Estimated by a model fitted to DFT

Formula; Theory; Interface separation energy [J/m²]
film of TiRe (111) [Pm-3m] on Mo2N (100) [I41/amd]; ML-predicted r2SCAN+rVV10; 4.4